Estimated by a model fitted to DFT

With surrogate r2SCAN+rVV10, we obtain for a Na3OCl(110)/lithium telluride (110) junction a W_sep of 0.77 J/m².
With surrogate r2SCAN+rVV10, we obtain for a titanium carbide (100)/tin monoxide (001) junction (remark: this method failed a lab check: work of separation) a W_sep of 0.53 J/m².
With surrogate r2SCAN+rVV10, we obtain for a TbMg(100)/copper germanium telluride (101) junction a W_sep of 2.46 J/m².
Calculations on Pnma Ir2Si(001) on Pa-3 SrN2O6(110) with surrogate r2SCAN+rVV10 (remark: this method failed a lab check: work of separation) yield a W_sep of 0.84 J/m².
With surrogate r2SCAN+rVV10, we obtain for a NaScO2(0001)/calcium titanate (001) junction a W_sep of 0.67 J/m².
With surrogate r2SCAN+rVV10, we obtain for a Si3Ge(112) [diamond structure (110)]/ZrGeTe4(010) junction a W_sep of 0.78 J/m².
Calculations on a molybdenum(111)/hafnium diboride (10-11) junction with surrogate r2SCAN+rVV10 yield a W_sep of 3.87 J/m².
With surrogate r2SCAN+rVV10, we obtain for a Cu6Sn5(100)/tetragonal barium titanate (110) junction (remark: this method failed a lab check: work of separation) a W_sep of 0.73 J/m².
With surrogate r2SCAN+rVV10, we obtain for Fm-3m CdO(100) on C2/m Ga4GeO8(20-1) a W_sep of 0.47 J/m².
Calculations on the scheelite-structured barium tungstate (101)–cadmium(0001) interface with surrogate r2SCAN+rVV10 (remark: this method failed a lab check: a work of adhesion's change between two substrates) yield a W_sep of 0.45 J/m².
Calculations on the Hf-terminated orthorhombic perovskite-structured strontium hafnate (101)–calcium(111) interface with surrogate r2SCAN+rVV10 (remark: this method failed a lab check: a work of adhesion's change between two substrates) yield a W_sep of 1.3 J/m².
With surrogate r2SCAN+rVV10, we obtain for the ζ-Fe2N-structured ditungsten carbide (101)–barium(110) interface (remark: this method has passed no lab check, and failed one on pairs that react) a W_sep of 2.19 J/m².
Calculations on the fluorite-structured cobalt disilicide (111)–tantalum(110) interface with surrogate r2SCAN+rVV10 (remark: this method has passed no lab check, and failed one on pairs that react) yield a W_sep of 4.37 J/m².
With surrogate r2SCAN+rVV10, we obtain for the M′-fergusonite-structured yttrium tantalate (−111)–indium(101) interface (remark: this method failed a lab check: a work of adhesion's change between two substrates) a W_sep of 0.46 J/m².
With surrogate r2SCAN+rVV10, we obtain for a lanthanum tristannide (111)/Nb3Te(111) junction a W_sep of 2.56 J/m².
Calculations on Fm-3m Co2MnGa(100) on P-43m Cu3TaS4(100) with surrogate r2SCAN+rVV10 (remark: this method failed a lab check: work of separation) yield a W_sep of 1.65 J/m².